Machine-learning estimates, not calculations

We ran ML-predicted r²SCAN+rVV10 on Pnma PtGe(001) on C2/c Ba2ZnO3(001) (remark: this method failed a lab check: work of separation) and found that its W_sep is 1.3 J m⁻².

We ran ML-predicted r²SCAN+rVV10 on Pm-3m PrHg(111) on Fd-3m ScNi2(111) and found that its W_sep is 2.7 J m⁻².

When Cmmm BiTi8O7(010) on Cmcm VB(010) is calculated with ML-predicted r²SCAN+rVV10, the W_sep is 3.8 J m⁻².

When Cmcm Pd3S(111) on P-3m1 HfS2(0001) is calculated with ML-predicted r²SCAN+rVV10 (remark: this method failed a lab check: work of separation), the W_sep is 1.1 J m⁻².

When F-43m SiGe(110) on P-3m1 Mg3Sb2(0001) is calculated with ML-predicted r²SCAN+rVV10, the W_sep is 1.1 J m⁻².

When I4/mmm La2BiO2(103) on Pnma Mg2SiO4(100) is calculated with ML-predicted r²SCAN+rVV10 (remark: this method failed a lab check: work of separation), the W_sep is 1.2 J m⁻².

We ran ML-predicted r²SCAN+rVV10 on Ag(001) deposited on Al-terminated LiAlO2(101) (remark: this method failed a lab check: a work of adhesion's change between two substrates) and found that its W_sep is 0.9 J m⁻².

We ran ML-predicted r²SCAN+rVV10 on R-3m MoB2(01-12) on P-3m1 PtTe2(0001) and found that its W_sep is 1.5 J m⁻².

When Fm-3m YPo(100) on P4/nmm PrOBr(001) is calculated with ML-predicted r²SCAN+rVV10 (remark: this method failed a lab check: work of separation), the W_sep is 0.3 J m⁻².

When Na(110) deposited on VN(001) is calculated with ML-predicted r²SCAN+rVV10 (remark: this method has passed no lab check, and failed one on pairs that react), the W_sep is 0.9 J m⁻².

When P6_3/mmc Co(0001) on Fm-3m ThP(100) is calculated with ML-predicted r²SCAN+rVV10, the W_sep is 2.8 J m⁻².

When Fm-3m Pt(111) on F-43m TiCoSb(110) is calculated with ML-predicted r²SCAN+rVV10 (remark: this method failed a lab check: work of separation), the W_sep is 3.9 J m⁻².

When I4/mcm Ta2Si(112) on P-6m2 WC(11-20) is calculated with ML-predicted r²SCAN+rVV10, the W_sep is 5.6 J m⁻².

When Pnma PdGe(101) on Pnma AlO2H(100) is calculated with ML-predicted r²SCAN+rVV10 (remark: this method failed a lab check: work of separation), the W_sep is 0.5 J m⁻².

When Fd-3m LaNi2(100) on Fm-3m Ag(100) is calculated with ML-predicted r²SCAN+rVV10, the W_sep is 2.1 J m⁻².

When Fm-3m MnSe(100) on P21/c LaTaO4(100) is calculated with ML-predicted r²SCAN+rVV10, the W_sep is 1 J m⁻².